Estimates for ideal, clean interfaces

{"formula": "α-V3S(110)/MgCu2-type ScNi2(100)", "xc": "ML-r2SCAN+rVV10", "interfacial work of separation [J m-2]": 3.07}
{"formula": "Cmc21 HfGeTe4(010) on F-43m GaP(110)", "xc": "ML-r2SCAN+rVV10", "interfacial work of separation [J m-2]": 0.36}
{"formula": "P63mc InN(0001)A on R-3m Ca2PI(0001)", "xc": "ML-r2SCAN+rVV10", "interfacial work of separation [J m-2]": 0.56}
{"formula": "rutile-type IrO2(101)/rhombohedral Ni3S2(10-11)", "xc": "ML-r2SCAN+rVV10", "interfacial work of separation [J m-2]": 1.36}
{"formula": "face-centered cubic Au(111)/trigonal Ag2F(10-10)", "xc": "ML-r2SCAN+rVV10", "interfacial work of separation [J m-2]": 1.45}
{"formula": "P4/mbm Nb3Si2(111) on Fm-3m BaF2(111)", "xc": "ML-r2SCAN+rVV10", "remark": "this method failed a lab check: work of separation", "interfacial work of separation [J m-2]": 0.85}
{"formula": "orthorhombic AuSn4(010)/MgCu2-type NdPt2(111)", "xc": "ML-r2SCAN+rVV10", "interfacial work of separation [J m-2]": 2.49}
{"formula": "Cmcm LaRh(010) on Cmcm TiSi2(010)", "xc": "ML-r2SCAN+rVV10", "interfacial work of separation [J m-2]": 2.39}
{"formula": "Fm-3m LaBi(100) on I4/mmm Gd2BiO2(001)", "xc": "ML-r2SCAN+rVV10", "interfacial work of separation [J m-2]": 1.43}
{"formula": "D03-ordered Fe3Al(110)/hexagonal Hf(10-11)", "xc": "ML-r2SCAN+rVV10", "interfacial work of separation [J m-2]": 3.91}
{"formula": "hexagonal PdTe(0001)/rhombohedral RbLaSe2(11-20)", "xc": "ML-r2SCAN+rVV10", "remark": "this method failed a lab check: work of separation", "interfacial work of separation [J m-2]": 0.83}
{"formula": "MnP-type PtSi(111) with a Tl(0001) overlayer", "xc": "ML-r2SCAN+rVV10", "remark": "this method has passed no lab check, and failed one on pairs that react", "interfacial work of separation [J m-2]": 1.44}
{"formula": "trigonal TiTe2(0001)/wurtz-stannite Cu2MgSiSe4(010)", "xc": "ML-r2SCAN+rVV10", "remark": "this method failed a lab check: work of separation", "interfacial work of separation [J m-2]": 0.33}
{"formula": "rhombohedral NaLuS2(10-14)/orthorhombic LiC(011)", "xc": "ML-r2SCAN+rVV10", "interfacial work of separation [J m-2]": 0.66}
{"formula": "α-B6O(01-12)/cubic Cu3TaS4(110)", "xc": "ML-r2SCAN+rVV10", "interfacial work of separation [J m-2]": 1.05}
{"formula": "tetragonal AgInS2(110)/tetragonal AgGaSe2(110)", "xc": "ML-r2SCAN+rVV10", "interfacial work of separation [J m-2]": 1}
{"formula": "In2O3(11−20) (corundum type) with a Re(0001) overlayer", "xc": "ML-r2SCAN+rVV10", "remark": "this method failed a lab check: a work of adhesion's change between two substrates", "interfacial work of separation [J m-2]": 2.46}
{"formula": "3C-Ag(111)/Co2Si-type Ni2Ge(100)", "xc": "ML-r2SCAN+rVV10", "interfacial work of separation [J m-2]": 2.08}
{"formula": "ζ-Fe2N-type W2C(101)/cubic SrMg(110)", "xc": "ML-r2SCAN+rVV10", "interfacial work of separation [J m-2]": 2.58}
{"formula": "orthorhombic PtGe(101)/anti-ThCr2Si2-type La2BiO2(101)", "xc": "ML-r2SCAN+rVV10", "interfacial work of separation [J m-2]": 1.37}
{"formula": "tetragonal Ti4O5(100)/cubic CaS(100)", "xc": "ML-r2SCAN+rVV10", "remark": "this method failed a lab check: work of separation", "interfacial work of separation [J m-2]": 0.99}
{"formula": "tetragonal Ta3B2(111)/trigonal MgBe2N2(10-11)", "xc": "ML-r2SCAN+rVV10", "remark": "this method failed a lab check: work of separation", "interfacial work of separation [J m-2]": 2.09}
{"formula": "cubic Co2MnSi(211)/orthorhombic CaAg(111)", "xc": "ML-r2SCAN+rVV10", "interfacial work of separation [J m-2]": 2.52}
{"formula": "orthorhombic InI(010)/cubic Li2Te(110)", "xc": "ML-r2SCAN+rVV10", "interfacial work of separation [J m-2]": 0.39}